# Neural-network predictions for known or invented materials (not calculations)

We ran ML-r2SCAN with HSE06 band edges on Nb incorporated on the Ti sublattice in Sr2Ti3O8 [C2/m] (in the growth environment that most promotes this defect) (remark: further charges may be stable) and found that its E_form (EF at midgap) is -0.78 eV.
When interstitial P in Hg2ZnTe2S [Cmc21] is calculated with an ML model of the study of a defect (r2SCAN+rVV10, against HSE06's band edges) (remark: further charges may be stable), the defect formation enthalpy at mid-gap EF under the growth conditions most favourable to the defect is 1.73 eV.
When an Ag vacancy defect in Ag2InGaTe4 [I-4] (in the growth environment that most promotes this defect) is calculated with ML-r2SCAN+rVV10 with HSE06 band edges (remark: further charges may be stable), the E_form (EF at midgap) is -0.01 eV.
When N incorporated on the O sublattice in mercury peroxide [P4_32_12] (in the growth environment that most promotes this defect) is calculated with ML-r2SCAN with HSE06 band edges (remark: further charges may be stable), the E_form (EF at midgap) is 3.89 eV.